tetragonal BaCu₂O₂(001)/cubic GeTe(111) heterojunction | ML-r2SCAN+rVV10 with HSE06 band edges | valence offset (film less substrate): -1.29 eV